# Surrogate-model predictions for real and hypothetical materials

Be2 Ca2 In4 Pd1 Pt1 in P-1, #2 by ML-r2SCAN => mean acoustic wave velocity 2.33 km/s
In1 Sb1 Te2 Zn2 in Imm2, #44 by ML-r²SCAN+rVV10 => largest phonon band gap 5 cm-1
BiNi2GaP2O10 in P21/m by ML-r²SCAN+U => isochoric specific heat capacity (298 K) 0.448 J/g·K
S3 Si1 Ta8 in Imm2, #44 by ML-r2SCAN => reflectance at a wavelength of 450 nm 50.1 %
Pt8 Rh1 in I4/mmm, #139 by ML-r2SCAN => interband contribution to ε2 at 1.5 eV 33.6
Tl4V5Sb6O30 in P-6 by ML-r²SCAN+U shifted to the HSE06 gap => predicted offset of the absorption onset above the band gap 0.252 eV
Ca2 Mn1 O6 Zr1 in P21/c, #14 by ML-r²SCAN+U => ΔE to next VB (same spin) 0.000 eV
Ca3NiMnO6 in R-3c by ML-r²SCAN+U => arithmetic mean of the phonon frequencies 335 cm-1